# Properties predicted by machine learning for known or invented materials (not simulated directly)

Within ML-r²SCAN and HSE06, AgRhS2 (C2/c) is found to have an electronic dielectric constant of 11.7.

O on N's site in InAl3N4 (Pm) was studied in ML-r²SCAN with HSE06 band edges (remark: further charges may be stable), where its ε(0/+) − E_v equals 3.58 eV.

Within ML-HSE06, the (210) surface of Cr2UO6 (P42/mnm) (from the bulk band edges) is found to have a VBM depth below vacuum of 6.87 eV.

Li2Ag4Te2Se (P-3m1) was studied in ML-r²SCAN, where its static ε_r equals 19.9.

A neutral Sc monovacancy (V_Sc) in silver scandium sulfide (AgScS2) (C2/m) (at the Sc-rich extreme) was studied in ML-r²SCAN, where its defect formation energy equals 8.13 eV.

Sc4ZrAl5 (P4/mmm) was studied in ML-r²SCAN, where its shear modulus G equals 46.4 GPa.

Ni on Ga's site in BaGa2Ge2O8 (P21/c) was studied in ML-r²SCAN with HSE06 band edges (remark: further charges may be stable), where its ε(0/+) − E_v equals 1.40 eV.

the Mg-Pt-Zn compound Mg2PtZn6 (P-3m1) was studied in ML-r²SCAN, where its shear modulus G equals 23.8 GPa.

Within ML-r²SCAN+rVV10, Na6Si3Ge4Se15 (Cc) is found to have a predicted energy band gap of 2.17 eV.

Within ML-r²SCAN, magnesium technetium oxide (MgTcO3) (Pnma) (300 K) is found to have a monoisotopic lattice thermal conductivity of 4.7 W/mK.

Within ML-r²SCAN, pseudobrookite-type Ga2TiO5 (023) is found to have a surface energy per unit area of 0.98 J m-2.

Within ML-r²SCAN+rVV10, Nb(110) on CaWO4(001) (scheelite structure) (remark: this method failed a lab check) is found to have a work of separation of 1.79 J m-2.